Estimates, from a fitted model

ML-estimated Debye temperature Θ_D [K]
Co3AlGe2: 495
AlGaSc: 414
SiAsRu2: 398
LaCu0.4TeSe (Pbcm, #57): 229
Ni0.98In0.02: 448
Nb3Al2C: 455
Sr5Ga4Bi5: 172
CaMn2Sb3Co: 258